{"compound": "Mn₄CoAs₂Se₂", "space_group": "Cm", "method": "ML-r2SCAN", "formation energy per atom [eV/atom]": -0.53}
{"compound": "BiSc₂NbO₈", "space_group": "Cmmm", "system": "(010) surface plane", "method": "ML-r2SCAN", "specific surface energy [J m-2]": 0.75}
{"compound": "SrRaSn2O6", "space_group": "I23", "method": "ML-r2SCAN", "G-modulus [GPa]": 67}
{"compound": "Zn₀.₆₈₇₅Hg₀.₃₁₂₅S–In₀.₀₆₂₅Ga₀.₉₃₇₅As₀.₀₆₂₅P₀.₉₃₇₅ heterointerface on GaAs(001)", "method": "ML-HSE06+SOC", "remark": "this method failed a lab check", "conduction band offset ΔE_c (positive if lower in Hg₀.₃₁₂₅Zn₀.₆₈₇₅S) [eV]": 0.53}
{"compound": "non-crystalline AgGeS (atomic ratio Ag:Ge:S = 8:23:69)", "method": "ML-r2SCAN+rVV10", "remark": "a learned potential made the glass", "energy of formation ΔE_f [eV/atom]": -0.13}
{"compound": "NbNi2Ru6", "space_group": "C2/m", "method": "ML-r2SCAN", "ω_p [eV]": 4.02}
{"compound": "CsKSn2P2", "space_group": "P3m1", "system": "(11-21) surface", "method": "ML-r2SCAN", "specific surface energy [J m-2]": 0.41}
{"compound": "CoSn₂/GaAs(110) interface", "method": "ML-r2SCAN with HSE06 band edges", "remark": "this method failed a lab check", "electron Schottky barrier [eV]": 0.70}